Machine-learning estimates, not calculations

Crystal	Space group	Case	Method	Result
zinc-blende InP	F-43m	Ga on P's site next to Y on In's site	ML-estimated HSE	Eb (energy released on pairing) for (Ga_P–Y_In) (q = 0) formed from Ga_P (q = 0) + Y_In (q = 0) 0.17 eV
CuAu-I ordered GaInAs2	-	Sn-Lu pair (Sn_In–Lu_Ga), ordered mixed crystal	ML-estimated HSE	Eb (energy released on pairing) for p-type limit, EF = Ev 0.01 eV
B1 magnesia	-	Cl-Sn pair (Cl_i–Sn_Mg)	ML-HSE	Eb (energy released on pairing) for neutral defects 1.16 eV
HfZrO4	Pc	In on Hf's site next to a vacancy of O, an ordered alloy	surrogate HSE	Eb (energy released on pairing) for (In_Hf–Vac_O) (q = -1) formed from In_Hf (q = -1) + Vac_O (q = 0) 1 eV
wurtzite zinc(II) oxide	-	Cu-Ga pair (Cu_i–Ga_Zn)	ML-HSE	Eb (energy released on pairing) for neutral defects -0.53 eV
zinc-blende gallium(III) arsenide	F-43m, no. 216	P-O pair (P_As–O_As)	ML-estimated HSE	Eb (energy released on pairing) for n-type limit, EF = Ec 0.26 eV
hafnium dioxide (HfO2)	Pca21, no. 29	W-K pair (W_Hf–K_Hf)	ML-estimated HSE	Eb (energy released on pairing) for EF = Ev + Eg/2 1.58 eV
β-Ga2O3	C2/m	Cl on O's site next to La on Ga's site	ML-estimated HSE	Eb (energy released on pairing) for (Cl_O–La_Ga) (q = +2) formed from Cl_O (q = +1) + La_Ga (q = +1) -0.2 eV